Note: every value here is a machine-learned estimate of the named method's result; none was calculated or measured. Some random noise has been added.

With the ML-predicted HSE06 functional, the Eb (neutral defects, positive if bound) for a S–C defect pair (S(Te)–C(Te)) in zinc blende ZnTe works out to 0.12 eV.
The ML-predicted HSE06 data give the E_bind (energy released on pairing) for neutral pair from neutral constituents for Pt on Al's site next to interstitial Cr in theta-Al2O3 (C2/m) as about 2.5 eV.
The ML-predicted HSE06 value of the E_b (positive means attraction) for neutral pair from neutral constituents for a vacancy–arsenic defect pair (VSi–AsSi) in zircon-type hafnium silicate is 3.9 eV.
We report the ML-predicted HSE06 binding energy (positive if they attract) (between neutral defects) for the beryllium–nitrogen complex (Be_Zn–N_Se) in zinc-blende ZnSe (F-43m, No. 216) as 1.3 eV.
Checked the ML-predicted HSE06 Eb for neutral pair from neutral constituents (positive = bound) for a nearest-neighbor Cl_{i}–Mo_{i} pair in zincblende ZnS (F-43m, cubic) and got 3.6 eV.
For a defect pair of manganese incorporated on the gallium sublattice and sulfur incorporated on the oxygen sublattice in monoclinic InGaZnO$_4$ (P2/m, no. 10, compositionally ordered alloy), the binding energy (positive if they attract) (between neutral defects) at the ML-predicted HSE06 level of theory is 0.6 eV.
System: an interstitial sulfur atom neighboring sulfur substituting for oxygen in ferroelectric orthorhombic HfO2; functional: ML-predicted HSE06; binding energy (positive if they attract) (between neutral defects): 0.07 eV.
Note on a Hf–P defect pair (Hf$_{Ga}$–P$_{In}$) in InGaZnO$_{4}$ (IGZO) (P2/m, monoclinic, compositionally ordered alloy): E$_{b}$ for neutral defects (energy cost of separating the pair) with ML-predicted HSE06 is -0.39 eV.
What does ML-predicted HSE06 give for the binding energy (positive if they attract) (between neutral defects) of Hf substituting for Al next to Sb substituting for Al in wurtzite aluminum nitride (P63mc)? 0.92 eV.
Going by ML-predicted HSE06, the binding energy (positive if they attract) (between neutral defects) for interstitial Cu next to interstitial H in β-Ga2O3 (C2/m) should be 0.55 eV.
For the nearest-neighbour configuration of an adsorbed F atom and Nb on the W sublattice in 1L-WSe2, the binding energy (separated minus paired, all defects neutral) at the ML-predicted HSE06 level of theory is about 1.3 eV.
The ML-predicted HSE06 prediction for the binding energy of the complex (energy released on pairing) for neutral defects of a nearest-neighbor Ge_Si–Hf_i pair in 3C-silicon carbide (F-43m) is 0.6 eV.
Checked the ML-predicted HSE06 complex binding energy (sum of the two neutral formation energies minus that of the neutral pair) for the F_S substitutional defect immediately neighbouring a single La atom replacing Mo in 1L-MoS2 and got 2.6 eV.
ML-predicted HSE06 binding energy (positive if they attract) (between neutral defects) for Se on F's site next to interstitial C in CaF2 (Fm-3m): 2.7 eV.
For a system consisting of the Te–Sb complex (Te_O–Sb_O) in cuprite Cu2O, the ML-predicted HSE06 E_bind for neutral defects (> 0 is attractive) is about 0.4 eV.
Next is the Zn–Re complex (Zn_i–Re_B) in hexagonal boron nitride, where ML-predicted HSE06 puts the binding energy (positive if they attract) (between neutral defects) at 3.2 eV.
